Machine-learning estimates for real and hypothetical materials (not calculations)

amorphous hafnium lead germanium zirconium oxide (Hf0.67Pb0.18Ge0.09Zr0.06O1.82) was studied in ML-DFT-r2SCAN (remark: a learned potential made the glass), where its static dielectric constant equals 19.1.

Within ML-DFT-r2SCAN, amorphous Si22.7La11.7Ti2.2O55.8N7.6 (remark: a learned potential made the glass) is found to have a formation energy of -2.97 eV/atom.

Within ML-r2SCAN with HSE06's shift, amorphous Co85Nb15 oxide (remark: a learned potential made the glass; this method failed a lab check) is found to have an estimated Tauc gap of 3.79 eV.

Ba7GaBi2Sb3 in Cmce, orthorhombic was studied in ML-DFT-HSE06, where its estimated band gap equals 0.77 eV.

Within ML-r2SCAN+rVV10, CaY3Te3I2 in P3m1, trigonal is found to have an estimated band gap of 0.00 eV.

Within ML-DFT-r2SCAN, Ni3W2Tl2Mn8 in P-6m2, hexagonal is found to have a bulk modulus of 101 GPa.

Within ML-r2SCAN+rVV10, a film of trigonal SrZn2P2(0001) on rhombohedral KNdS2(10-14) (remark: this method failed a lab check) is found to have a work of separation of 0.75 J/m².

SrTi2O5 in Pmmn, orthorhombic was studied in ML-r2SCAN+U, with HSE06's ε∞, where its static dielectric constant equals 14.3.

Within ML-r2SCAN+U+rVV10, YAgMnCl6 in P-31c, trigonal is found to have a mean electron effective mass of 1.39 electron masses.

X1-La2SiO5(010) on a rhombohedral cadmium chloride (0001) substrate was studied in ML-r2SCAN+rVV10 with HSE06 band edges, where its valence offset (film less substrate) equals 1.99 eV.

The (100) surface of Ca4Al3Ge in Pmm2, orthorhombic was studied in ML-RPBE, where its adsorption energy of N by RPBE equals -1.20 eV.

Sr2Pd4Al3 in Cmce, orthorhombic was studied in ML-DFT-PBEsol, where its shear modulus equals 31.0 GPa.

Within ML-DFT-r2SCAN, the (11-20) surface of LaAsO3 in R3m is found to have an ionization potential of 5.45 eV.

KRb2TlNd4Te8 in P-3 was studied in ML-r2SCAN+rVV10, where its bulk modulus equals 30.7 GPa.

Within ML-DFT-r2SCAN, La4HfIn5 in P4/mmm, tetragonal is found to have an estimated band gap of 0.00 eV.

hafnium in copper at 750 K was studied in ML-DFT-r2SCAN, where its free energy of segregation to grain boundaries equals -0.83 eV.

Within ML-r2SCAN+rVV10, monolayer WS2 on PdBi2 is found to have a unrelaxed work of separation of 0.34 J/m².

Within ML-r2SCAN and r2SCAN+rVV10, C14H18Br4GeN2 in C2/m, monoclinic is found to have a static dielectric constant of 4.91.

Within ML-DFT-r2SCAN, amorphous titanium niobium silicon tungsten oxide (Ti0.65Nb0.22Si0.06W0.07O2.18) (remark: a learned potential made the glass) is found to have a static dielectric constant of 24.5.

Within ML-DFT-r2SCAN, a film of Zr5Si3 on c-BN(110) is found to have an interface energy of 3.21 J/m².

Within ML-DFT-r2SCAN, Ba2Mg2Sc5CuSn4Ir2 in I-4m2 is found to have a plasma frequency of 1.83 eV.

a film of YCu2 on zinc telluride (001) was studied in ML-r2SCAN with HSE06 band edges (remark: this method failed a lab check), where its electron barrier equals 0.79 eV.

Within ML-DFT-r2SCAN, K6Rb9Al5P10 in Ibam, orthorhombic is found to have a mean lattice thermal conductivity with one isotope of each element at 300 K by the Boltzmann equation in r2SCAN of 0.56 W/(m K).

Within ML-r2SCAN+rVV10, Sc2Fe2Ag2Pt9Au9 in Amm2, orthorhombic is found to have a bulk modulus of 187 GPa.